KBaCeTaO$_6$ (F-43m) | ML-HSE | estimated band gap E$_g$ 3.89 eV
ZnC$_4$H$_2$S$_4$·2H$_2$O (P2$_1$/c) | ML-HSE | estimated band gap E$_g$ 4.14 eV
NaInBr$_4$ (Pbcn) | ML-HSE | estimated band gap E$_g$ 3.82 eV
Hf7ReO16 (P31) | ML-HSE | estimated band gap E$_g$ 3.06 eV
BaRhSnO$_6$ (P2$_1$/m) | ML-HSE | estimated band gap E$_g$ 1.52 eV
RbSr$_2$AtO$_6$ (R-3) | ML-HSE | estimated band gap E$_g$ 3.00 eV
LiSr$_5$GaN$_3$F$_5$ (Pnma) | ML-HSE | estimated band gap E$_g$ 2.81 eV
HgFeH$_6$ (I4/mmm) | ML-HSE | estimated band gap E$_g$ 0.97 eV
Y$_3$Se$_2$ (Pnma) | ML-HSE | estimated band gap E$_g$ 0.00 eV
Ca$_3$TiO$_5$ (P-43m) | ML-HSE | estimated band gap E$_g$ 4.81 eV
AcSm$_3$O$_4$Te$_2$ (P4mm) | ML-HSE (remark: 4f levels left out) | estimated band gap E$_g$ 2.40 eV
MgGa2Se4 (P-42m) | ML-HSE | estimated band gap E$_g$ 2.22 eV
Ba$_4$Ni$_3$C$_5$ (C2/m) | ML-HSE | estimated band gap E$_g$ 0.00 eV
CuMnTe$_2$ (P-42m) | ML-HSE | estimated band gap E$_g$ 0.00 eV
SnInO$_2$ (R-3m) | ML-HSE | estimated band gap E$_g$ 0.00 eV
PuIn$_2$AlF$_6$ (P-1) | ML-HSE | estimated band gap E$_g$ 1.72 eV